The following values are all machine-learning estimates of the named functional's results, rather than calculations or measurements. Some random noise has been added.

Turning to a film of Ag (111) on spinel-type MgAl2O4 (001) with 10.7 atoms of Cl per square nanometre at the interface (remark: not checked against measurements), the ML-estimated r²SCAN relaxed separation energy per unit area amounts to 0.05 J/m².
Going by ML-estimated r2SCAN+rVV10, the work of adhesion (energy per area to part the interface into relaxed surfaces, leaving the impurity where the energy is lower) for TiAl (101) bonded to HfO2 (111) (baddeleyite type) with 5.1 atoms/nm² of N in between (remark: this method failed a lab check: a work of adhesion's change between two substrates) should be 2.4 J/m².
With ML-estimated r²SCAN, the relaxed separation work for Ir (111) on β-YF3-type YF3 (111) with a sheet density of 5.0e14 Zr atoms per cm² where the two meet (remark: not checked against measurements) is about 1.1 J/m².
Within ML-estimated r2SCAN+rVV10, the work of separation (relaxed separated slabs minus the joined interface, per unit area, with the impurity on its preferred side) for W (110) in contact with FeSi-type RhSi (001) across an interface containing S at a dose of 1.1e15 cm^-2 (remark: this method has passed no lab check, and failed one on pairs that react) comes to 1.2 J/m².
Our ML-estimated r2SCAN+rVV10 estimate of the relaxed work of separation for W (110) on aluminium diboride-type ScB2 (10-11) with N at 2.4 atoms per nm² trapped beneath the film (remark: this method has passed no lab check, and failed one on pairs that react) is 3.89 J/m².
As for a film of Ru (0001) on rutile-type SnO2 (110) with N at a coverage of 2/3 ML at the interface (remark: this method failed a lab check: a work of adhesion's change between two substrates), the relaxed work of adhesion with ML-estimated r2SCAN+rVV10 comes out at 0.6 J/m².
For an interface holding C at a coverage of 0.30 ML between Ag (111) and Mo-terminated A15-type Mo3Si (001) (remark: not checked against measurements), the ML-estimated r²SCAN film-substrate work of separation (including relaxation, with the impurity remaining on the surface where it is more stable) is 1.45 J/m².
ML-estimated r²SCAN puts the relaxed separation work for V (110) on V-terminated 211 MAX-type V2AlC (0001) with 3/4 ML of Cl trapped beneath the film (remark: not checked against measurements) at 1.2 J/m².
The work of separation (relaxed, with the impurity staying on whichever surface gives the lower energy) for Pt (001) on Hf-terminated orthorhombic perovskite-type SrHfO3 (010) with an amount of Cr equivalent to 1/4 ML between them (remark: this method failed a lab check: a work of adhesion's change between two substrates), according to ML-estimated r2SCAN+rVV10, is 2.6 J/m².
For the relaxed adhesion energy (work per area to split the interface, minimized over which surface keeps the impurity) of a layer of Zn (0001) on a substrate of C-terminated tungsten carbide-type WC (0001) with a sheet density of 3.9e14 S atoms per cm² sandwiched between them (remark: this method has passed no lab check, and failed one on pairs that react), ML-estimated r2SCAN+rVV10 yields 1.5 J/m².
With ML-estimated r²SCAN, the work of separation for the TiN (001)/W5Si3-type Mo5Si3 (101) interface with 1/3 ML of S (remark: not checked against measurements) is 0.5 J/m².
